Within ML-r2SCAN+rVV10, the Ru(10-10)/1L phosphorene contact is found to have an energy per unit area to separate the interface into unrelaxed slabs of 5.2 J m-2.